Calculated results with some random noise added

[approximate HSE06] 4H-SiC, Sc at a site normally held by Si directly beside Ga at a site normally held by Si: binding energy, neutral complex from neutral partners = 0.09 eV
[approximate HSE06] zinc-blende GaAs, O_As-Si_As pair: binding energy (positive if they attract) (Fermi level at the valence band's top) = 0.12 eV
[approximate HSE06] silicon, Al_Si-Pt_Si complex: binding energy (positive if they attract) (Al_Si(-1) + Pt_Si(+2) → Al_Si–Pt_Si(+1)) = 1.03 eV
[approximate HSE06] wurtzite AlN [P63mc], Zn-on-Al substitution and Zn at a site normally held by Al side by side: binding energy (positive if they attract) (Zn_Al(0) + Zn_Al(0) → Zn_Al–Zn_Al(0)) = 0 eV
[approximate HSE06] monoclinic HfO2 [P21/c], Ti atom occupying a Hf site paired with Zr at a Hf site: binding energy of the neutral pair = 0.59 eV
[approximate HSE06] theta-Al2O3, nearest-neighbor pair of a Si_Al substitution and a N atom occupying an O site: fixed-charge binding energy (q = 0) = 1.38 eV